Estimates, from a fitted model

# ML-estimated ΔH_f [eV/atom]; ML-estimated incompressibility [GPa]
Cu<sub>2</sub>MoGe = -0.04 170
K<sub>24</sub>Na<sub>3</sub>V<sub>5</sub>O<sub>26</sub> = -2.10 37
GaO<sub>3</sub>Sm = -3.09 190
LiP3 = -0.35 32
Ag8ZrSe6 = -0.40 54
Tl<sub>2</sub>ReCl<sub>6</sub> = -1.03 22
BaY2CuS5 = -2.02 65
GdPd<sub>2</sub> = -0.86 120
Nb3C (Pnma) = -0.42 220
AlCl2 (aluminum chloride) = -1.55 10
Mo<sub>3</sub>Ge<sub>5</sub> = -0.19 170
La<sub>2</sub>Bi<sub>2</sub>C<sub>2</sub>O<sub>7</sub> = -2.17 71
Ca8GeO6 = -2.68 80
RbSe = -1.09 16
Cu2Te3 = -0.11 42
Ga2CoOsSe2S4 = -0.64 50
AuTl = -0.10 61
SnP2S7 = -0.35 16
Rb<sub>4</sub>VO<sub>5</sub> = -2.17 32
Rb<sub>6</sub>Ba<sub>3</sub>Sc<sub>2</sub>V<sub>6</sub>O<sub>24</sub> = -2.82 53
BaAlRhO<sub>4</sub> = -2.54 100
CoBrO = -0.91 32
Al3Ge2 = -0.07 72
Ti<sub>4</sub>Nd = -0.01 77